# Properties predicted by machine learning (not first-principles results)

ML-r2SCAN+rVV10 with HSE06 band edges gives the NaYS2(10-14)/PbBr2(100) heterojunction a conduction offset (film less substrate) of 0.59 eV.

ML-r2SCAN+rVV10 with HSE06 band edges gives the Bi2In4S9(100)/As2Te3(100) heterojunction a conduction offset (film less substrate) of -0.08 eV.

ML-r2SCAN+rVV10 with HSE06 band edges gives Fm-3m ZrO2(110) on Fm-3m CaF2(111) a conduction offset (film less substrate) of -1.43 eV.

ML-r2SCAN+rVV10 with HSE06 band edges gives the HfSiO4(101)/tetragonal BaTiO3(110) heterojunction a conduction offset (film less substrate) of 3.87 eV.

ML-r2SCAN+rVV10 with HSE06 band edges predicts that the NaBr(100)/Bi2TeO6(010) heterojunction has a conduction offset (film less substrate) of 2.42 eV.

ML-r2SCAN+rVV10 with HSE06 band edges gives Pnma PrScO3(101) on Fm-3m PbS(100) (remark: 4f levels left out) a conduction offset (film less substrate) of 2.93 eV.

ML-r2SCAN+rVV10 with HSE06 band edges predicts that P42/mnm GeO2(110) on P21/c Ba3As14(001) has a conduction offset (film less substrate) of -0.55 eV.

ML-r2SCAN+rVV10 with HSE06 band edges predicts that the cubic ZnS(100)/ZnGeAs2(100) heterojunction has a conduction offset (film less substrate) of 0.86 eV.

ML-r2SCAN+rVV10 with HSE06 band edges predicts that the InNbO4(110)/Y2SiO5(10-1) heterojunction has a conduction offset (film less substrate) of -1.82 eV.

ML-r2SCAN+rVV10 with HSE06 band edges predicts that the AgCu2PS4(010)/TmOI(001) heterojunction (remark: 4f levels left out) has a conduction offset (film less substrate) of -0.93 eV.

ML-r2SCAN+rVV10 with HSE06 band edges predicts that the LaBO3(101)/K3AuO(100) heterojunction has a conduction offset (film less substrate) of 2.88 eV.

ML-r2SCAN+rVV10 with HSE06 band edges gives the BaS3(100)/P(010) heterojunction a conduction offset (film less substrate) of 0.74 eV.